Machine-learning estimates, not calculations

With ML-r²SCAN+rVV10, we obtain for the titanium hydride (101)/tantalum diboride (10-11) interface a work of separation of 2.37 J/m².